This document contains no calculations or measurements, only machine-learned estimates of what each named method would give. Some random noise has been added.

With surrogate DFT (r2SCAN), the bulk-to-interface transfer energy (dopant energy at the best interface site minus that in the semiconductor) for interstitial O at the Si(001) face beneath a layer of Lu0.8Ti0.2O1.6 (remark: an idealized interface; a learned potential made the glass) is -0.95 eV.
Method: surrogate DFT (r2SCAN); property: solute segregation energy (energy with the dopant at its preferred interface site less that with it in the semiconductor); structure: the C interstitial where TaCr2 meets Si(111) (remark: an idealized interface); value: -2.5 eV.
We consider the Pd interstitial sitting between the Li film and the Si(111) surface (remark: an idealized interface), for which the surrogate DFT (r2SCAN) segregation energy is -1.33 eV.
Surrogate DFT (r2SCAN) | the Te_Si substitutional defect placed at the WSi2-on-Si(001) interface (remark: an idealized interface) | segregation energy (minimum dopant energy over interface sites minus its energy within the semiconductor) | -2.1 eV
Modelling an interface between V3Si and Ge(001) containing the Au_i defect (remark: an idealized interface) with surrogate DFT (r2SCAN), one finds that the segregation energy per atom (most stable interface position minus a position inside the semiconductor) is about -2.87 eV.
For an extra F atom between lattice sites at the plane of contact between Sb and SiGe(001) (remark: an idealized interface), we find the surrogate DFT (r2SCAN) dopant segregation energy (positive if the dopant prefers the semiconductor interior to every interface site) to be -0.98 eV.
[surrogate DFT (r2SCAN)] The best-site segregation energy for CaSi on Si(110) with an extra Hf atom between lattice sites at the interface (remark: an idealized interface) is about -0.93 eV.
Our surrogate DFT (r2SCAN) estimate of the segregation energy (final minus initial energy as the dopant leaves the semiconductor interior for the best interface site) for an interface between La5Si3 and Si(001) containing a single Ni interstitial (remark: an idealized interface) is about -1.13 eV.
Our surrogate DFT (r2SCAN) estimate of the minimum segregation energy (interface minus semiconductor interior, at the most favourable site) for the Ru interstitial sitting between the Cu (fcc) film and the Ge(001) surface (remark: an idealized interface) is about -2.7 eV.
The short answer is that the surrogate DFT (r2SCAN) interface segregation energy for the B_i defect located at the Ge(001)/WSi2 boundary (remark: an idealized interface) is -3.2 eV.
In this work, the interface segregation energy for the Sc interstitial in the interfacial region of HfGe2 (C49)/Si(001) (remark: an idealized interface) at the surrogate DFT (r2SCAN) level is -2.20 eV.
Surrogate DFT (r2SCAN) interfacial segregation energy for an interface between Ni5Ga3 and Si(001) containing a substitutional C atom (remark: an idealized interface): 0.02 eV.
